A machine-learned model estimated all of the following values to approximate the stated functional; they are not calculations or measurements. Some random noise has been added.

Turning to the P_Si substitutional defect at an interface site in the VGe2/Si(111) stack (remark: an idealized interface), the ML-DFT (r2SCAN) interfacial dopant segregation energy amounts to -1.0 eV.
The entry for an interstitial Ag atom sitting between the VGe2 film and the Si(001) surface (remark: an idealized interface) records the ML-DFT (r2SCAN) segregation energy as -2.3 eV.
Question: For an extra vanadium atom between lattice sites sitting between the Ba (bcc) film and the Si(001) surface (remark: an idealized interface), what is the dopant segregation energy (positive if the dopant prefers the semiconductor interior to every interface site) in ML-DFT (r2SCAN)? Answer: -0.8 eV.
In this work, the dopant segregation energy (best interface site relative to the semiconductor interior, negative if the interface is preferred) for one P atom in place of a host Si atom at an interface site in the TaRu (relaxed from COD 1523017)/Si(111) stack (remark: an idealized interface) at the ML-DFT (r2SCAN) level is -0.97 eV.
Note on one vanadium atom in an interstitial position at the interface that Si(111) forms with YGa2 (relaxed from COD 1523117) (remark: an idealized interface): interface segregation energy with ML-DFT (r2SCAN) is about -0.90 eV.
For the interface segregation energy (referenced to the dopant inside the semiconductor, negative if the best interface site attracts it) for substitutional Zn on the Ge site placed at the Ru (hcp)-on-Ge(111) interface (remark: an idealized interface), the ML-DFT (r2SCAN) value is -0.84 eV.
System: the RhGe (MnP type)/Ge(001) heterointerface hosting an extra Ni atom between lattice sites (remark: an idealized interface); functional: ML-DFT (r2SCAN); segregation energy per dopant atom: -2.1 eV.
We report the ML-DFT (r2SCAN) segregation energy for S occupying one Si site sitting between the TaB2 (AlB2 type) film and the Si(110) surface (remark: an idealized interface) as -3.1 eV.
In ML-DFT (r2SCAN), the interface segregation energy (referenced to the dopant inside the semiconductor, negative if the best interface site attracts it) associated with the Mo_i defect at the interface that Si(110) forms with LaSn3 (remark: an idealized interface) is -2.1 eV.
If ML-DFT (r2SCAN) is used for the Zn_Si substitutional defect at the interface between YIn3 and Si(001) (remark: an idealized interface), the resulting interface segregation energy (referenced to the dopant inside the semiconductor, negative if the best interface site attracts it) is -2.14 eV.
Within the ML-DFT (r2SCAN) approximation, the segregation energy (final minus initial energy as the dopant leaves the semiconductor interior for the best interface site) for the YSb/Ge(001) heterointerface hosting the Ag_i defect (remark: an idealized interface) takes the value -2.00 eV.
Turning to one Au atom in an interstitial position at the interface between CoSi and SiGe(110) (remark: an idealized interface), the ML-DFT (r2SCAN) segregation energy (dopant energy at the best interface site minus that inside the semiconductor) amounts to -2.2 eV.
For a single Cu interstitial in the interfacial region of Yb3Ge5/SiGe(001) (remark: an idealized interface), the ML-DFT (r2SCAN) segregation energy per atom (most stable interface position minus a position inside the semiconductor) is about -2.4 eV.
[ML-DFT (r2SCAN)] The interfacial segregation energy for a single C interstitial at the interface of WB (relaxed from COD 9008954) on Si(110) (remark: an idealized interface) is -1.49 eV.
